# Estimates from a network trained on simulations for materials that may not exist (not simulated directly)

With ML-r2SCAN, we obtain for scandium in aluminum at 550 K a ΔG_seg (bulk → GB) of -0.38 eV.
Calculations on rhodium in aluminum at 450 K with ML-r2SCAN yield a ΔG_seg (bulk → GB) of -0.52 eV.
Calculations on Be in Al at 900 K with ML-r2SCAN yield a ΔG_seg (bulk → GB) of -0.37 eV.
Calculations on lanthanum in titanium at 500 K with ML-r2SCAN yield a ΔG_seg (bulk → GB) of -0.45 eV.
With ML-r2SCAN, we obtain for Ta in Pd at 400 K a ΔG_seg (bulk → GB) of -0.08 eV.
Calculations on H in Ta at 900 K with ML-r2SCAN yield a ΔG_seg (bulk → GB) of -0.58 eV.
With ML-r2SCAN, we obtain for tin in ruthenium at 550 K a ΔG_seg (bulk → GB) of -0.70 eV.
Calculations on Tc in Al at 650 K with ML-r2SCAN yield a ΔG_seg (bulk → GB) of -0.27 eV.
Calculations on carbon in nickel at 400 K with ML-r2SCAN yield a ΔG_seg (bulk → GB) of -0.82 eV.
With ML-r2SCAN, we obtain for zirconium in aluminum at 700 K a ΔG_seg (bulk → GB) of -0.43 eV.
With ML-r2SCAN, we obtain for Tc in Ag at 850 K a ΔG_seg (bulk → GB) of -0.03 eV.
Calculations on the La impurity in HCP Co at T = 600 K with ML-r2SCAN yield a ΔG_seg (bulk → GB) of -1.81 eV.
With ML-r2SCAN, we obtain for lithium in molybdenum at 700 K a ΔG_seg (bulk → GB) of -0.57 eV.
Calculations on lanthanum in iridium at 700 K with ML-r2SCAN yield a ΔG_seg (bulk → GB) of -2.20 eV.
Calculations on nitrogen in tungsten at 550 K with ML-r2SCAN yield a ΔG_seg (bulk → GB) of -2.86 eV.
With ML-r2SCAN, we obtain for the Cl impurity in HCP Co at T = 650 K a ΔG_seg (bulk → GB) of -1.11 eV.
Calculations on lead in palladium at 550 K with ML-r2SCAN yield a ΔG_seg (bulk → GB) of -0.35 eV.
With ML-r2SCAN, we obtain for Hg in Rh at 400 K a ΔG_seg (bulk → GB) of -0.75 eV.
Calculations on phosphorus in cobalt at 600 K with ML-r2SCAN yield a ΔG_seg (bulk → GB) of -0.87 eV.
Calculations on indium in ruthenium at 600 K with ML-r2SCAN yield a ΔG_seg (bulk → GB) of -0.74 eV.
Calculations on Mn in Ag at 600 K with ML-r2SCAN yield a ΔG_seg (bulk → GB) of -0.01 eV.
Calculations on P in Co at 900 K with ML-r2SCAN yield a ΔG_seg (bulk → GB) of -0.83 eV.
Calculations on Ru in hcp Co at 550 K with ML-r2SCAN yield a ΔG_seg (bulk → GB) of -0.20 eV.
With ML-r2SCAN, we obtain for Ga in Ag at 550 K a ΔG_seg (bulk → GB) of -0.19 eV.
Calculations on iron in molybdenum at 500 K with ML-r2SCAN yield a ΔG_seg (bulk → GB) of -0.65 eV.
With ML-r2SCAN, we obtain for titanium in copper at 500 K a ΔG_seg (bulk → GB) of -0.45 eV.
With ML-r2SCAN, we obtain for Mo in Co at 850 K a ΔG_seg (bulk → GB) of -0.27 eV.
With ML-r2SCAN, we obtain for zinc in iridium at 650 K a ΔG_seg (bulk → GB) of -0.31 eV.
Calculations on strontium in copper at 850 K with ML-r2SCAN yield a ΔG_seg (bulk → GB) of -1.93 eV.
Calculations on oxygen in palladium at 800 K with ML-r2SCAN yield a ΔG_seg (bulk → GB) of -0.51 eV.
With ML-r2SCAN, we obtain for cadmium in aluminum at 550 K a ΔG_seg (bulk → GB) of -0.38 eV.
Calculations on platinum in tungsten at 600 K with ML-r2SCAN yield a ΔG_seg (bulk → GB) of -1.75 eV.